Estimates, from a fitted model

Columns: ML-estimated heat conductivity [W/(m K)]; ML-estimated volume per atom [Å³ per atom]
Sb2PtS6: 5.6, 21.7
In₁.₉Mo₆Te₀.₆Se₅.₄: 2.10, 22.2
orthorhombic KZn₂F₅ [Imma]: 2.31, 13.50
SrS₃: 1.80, 22.6
Rb₂ZrMn₃F₁₂: 1.45, 15.26
cubic La₀.₉₁Y₁.₀₉Hf₂O₇ [Fd3̄m]: 1.68, 13.58
Li₂GdYF₈: 3.73, 12.19
NbSbS: 7.0, 19.90
NaSb₀.₂₅Bi₀.₇₅Te₂: 0.54, 32.1
Li₂MnCr₂SiS₇: 1.66, 18.34
VCuTe5: 1.08, 27.5
Cs₆NdCl₉: 0.52, 38.4
cubic Cd₀.₉₃Hg₀.₀₇Se [F4̄3m]: 2.82, 28.0
CsNdSe2: 1.60, 34.0
FeAgBrF₅: 1.19, 15.69
LaIn12Fe4: 7.6, 21.0
Mn₉Ge: 6.4, 12.81
cubic Zr₀.₇₈Y₀.₂₂O₁.₉₂₆ [Fm3̄m]: 1.95, 11.99
MnAsSe₃: 3.41, 23.8
Zr₁.₀₇₅₂Mn₀.₀₄₄₈Ir₀.₉₈Sb₀.₉: 7.5, 20.3
Zn2Ag4Ge2Bi2Se11: 0.345, 24.7
Ge0.2Sn0.8S: 0.88, 23.9
Cd₅Te₆Hg: 1.24, 33.6
Si₂Ga₆Ge₃: 3.98, 20.2